# Values estimated by a neural network

formula	space group	method	hole effective mass mh* [m0]
trigonal ordered KGdSe0.5S1.5	P3m1	ML-r²SCAN+rVV10	1.07
trigonal Bi4 Ca2 Mg1 Pa1	P-3	ML-r²SCAN+rVV10	1.07